Estimated by a model fitted to DFT

estimated HSE06 predicts that a vacancy of N next to interstitial Na in cubic BN (remark: shallow levels aren't counted) has a -1/-2 level, VBM-referenced of 5.65 eV.
ML-HSE06 gives a complex of fluorine on the oxygen site and an extra, interstitial cobalt atom in theta-Al2O3 (remark: shallow levels aren't counted) a +3/+2 ionization level above the VBM of 1.75 eV.
ML-estimated HSE06 gives Ge on C's site next to Pd on C's site in diamond (C) (remark: shallow levels aren't counted) a transition level above valence band (-1/-2) of 4.36 eV.
ML-estimated HSE06 predicts that the K_i-Li_i complex in baddeleyite (ZrO2) (remark: shallow levels aren't counted) has a position of the +2/0 level above the VBM of 4.8 eV.
ML-HSE06 predicts that the 1NN complex of the Lu-on-Hf substitution with the Hf vacancy in baddeleyite-type HfO2 (remark: shallow levels aren't counted) has a E(-3/-5) − E_VBM of 2.39 eV.
ML-estimated HSE06 predicts that an O interstitial beside a S atom occupying an O site in β-Ga2O3 (remark: shallow levels aren't counted) has a transition level above valence band (0/-2) of 3.34 eV.
ML-estimated HSE06 predicts that a complex of an extra, interstitial carbon atom and a nickel interstitial in Si-I (remark: shallow levels aren't counted) has a transition level above valence band (+1/0) of 0.18 eV.
surrogate HSE06 gives the nearest-neighbour pair of an empty Si lattice site and the P-on-C substitution in 4H-SiC (remark: shallow levels aren't counted) a ε(0/-1) above the valence band maximum of 1.74 eV.
ML-estimated HSE06 gives the nearest-neighbour pair of Ta on the Zr sublattice and substitutional N on the O site in Hf0.5Zr0.5O2 in hafnia's polar orthorhombic form, with Hf and Zr in alternate (001) planes (remark: shallow levels aren't counted) a transition level above valence band (0/-1) of 5.04 eV.
estimated HSE06 predicts that the La_Mo-Nb_Mo pair in bulk 2H-MoS2 (remark: shallow levels aren't counted) has a position of the 0/-1 level above the VBM of 0.44 eV.
ML-HSE06 gives the first-neighbour pair formed by a vacancy on the In sublattice and W at a site normally held by In in zinc-blende InP in F-43m (remark: shallow levels aren't counted) a transition level above valence band (0/-1) of 1.24 eV.
surrogate HSE06 predicts that the nearest-neighbour pair of substitutional C on the Zn site and S on the O sublattice in wurtzite ZnO (remark: shallow levels aren't counted) has a E(+2/0) − E_VBM of 2.12 eV.